Values estimated by a neural network for materials that may not exist

ML-r2SCAN with HSE06 band edges predicts that Fe3Si on Si(110), with segregated Ge (remark: this method failed a lab check) has an E$_{c}$ − E$_{F}$ at the interface of 0.41 eV. ML-r2SCAN+rVV10 gives a TiAl$_{3}$(101)/SiGe(110) junction (remark: this method failed a lab check) an ideal work of separation of 2.73 J/m². ML-r2SCAN+rVV10 gives trigonal Ga$_{2}$NiS$_{4}$ (space group P$\bar{3}$m1) a heat of formation of -0.73 eV atom⁻¹. ML-r2SCAN+rVV10 predicts that Y6Bi2GeS3 (space group C2/m) has a plasma frequency of 3.46 eV. ML-r2SCAN gives the (100) surface of BaGe2NbN5 (space group Pna21) (from the bulk band edges) an ionization energy of 5.07 eV. ML-r2SCAN gives monoclinic Gd$_{2}$O$_{7}$Si$_{2}$ (space group P2$_{1}$/c) an ε$_{∞}$ (r2SCAN) of 3.28. ML-r2SCAN gives orthorhombic In$_{4}$Pd$_{5}$Y$_{2}$ (space group Fmmm) a plasma frequency of 3.58 eV. ML-r2SCAN predicts that amorphous Si62La22Ta16 oxide (remark: a learned potential made the glass) has a predicted gap with tail states of 4.20 eV. ML-r2SCAN gives U6Ni (space group I4/mcm) a predicted VBM–CBM gap of 0.00 eV. ML-r2SCAN predicts that Sn3Se2SO12 (space group P212121) (remark: without LO-TO splitting) has a maximum zone-center phonon frequency (no LO-TO splitting) of 1126 cm-1. an ML model of a dielectric-dependent hybrid + spin-orbit coupling predicts that the SrTiO$_{3}$/YGaO$_{3}$ heterojunction, (001) orientation, at the in-plane lattice constant of GdScO$_{3}$ (remark: this method failed a lab check) has a valence-band edge of SrTiO$_{3}$ above that of YGaO$_{3}$ of 0.42 eV. ML-r2SCAN with HSE06 band edges gives a missing sulfur atom in triclinic Cu$_{6}$Ge$_{3}$S$_{8}$Se$_{4}$Zn$_{3}$ (space group P1) (at the defect's most favorable μ limit) (remark: further charges may be stable) a formation energy (E$_{F}$ = E$_{g}$/2) of 1.46 eV. ML-HSE06 gives a neutral missing oxygen atom in monoclinic AgO$_{6}$Sr$_{2}$W (space group C2/m) (O-rich conditions) a formation energy of 1.66 eV. ML-r2SCAN gives KLaCdSeTe2 (space group R3m) a shear modulus of 12.4 GPa. ML-r2SCAN predicts that tetragonal Ag$_{3}$Ba$_{2}$IrSb$_{4}$ (space group P$\bar{4}$m2) has a plasma frequency of 3.81 eV. ML-r2SCAN+U gives orthorhombic Ce$_{2}$O$_{4}$SiTe (space group Pbcm) (remark: without LO-TO splitting) a maximum zone-center phonon frequency (no LO-TO splitting) of 935 cm-1. ML-r2SCAN gives NaCaMn3Pb2 (space group F-43m) a heat of formation of -0.12 eV atom⁻¹. ML-r2SCAN+rVV10 gives amorphous Al76B18Y6 oxide (remark: a learned potential made the glass) a modulus of elasticity of 136 GPa. ML-r2SCAN gives orthorhombic CoMgNi (space group Imma) a plasma frequency of 5.08 eV. ML-r2SCAN gives the (110) cubic BaPd surface (space group Pm$\bar{3}$m) an electron work function of 2.28 eV. ML-r2SCAN+rVV10 predicts that tetragonal AuInSe$_{2}$ (space group P4$_{2}$/m) has an effective mass of electrons of 0.63 m_0. an ML model of a learned potential predicts that amorphous Se8Ga16Te76 has a dens. of 5.47 g/cm³. ML-r2SCAN predicts that the (130) orthorhombic GaNSiY$_{4}$ surface (space group Cmcm) has an E$_{surf}$ of 1.17 J/m². ML-r2SCAN with HSE06 band edges predicts that nitrogen incorporated on the oxygen sublattice in orthorhombic In$_{2}$O$_{5}$Sr$_{2}$ (space group Ima2) (at the defect's most favorable μ limit) (remark: further charges may be stable) has a formation energy (E$_{F}$ = E$_{g}$/2) of 2.56 eV.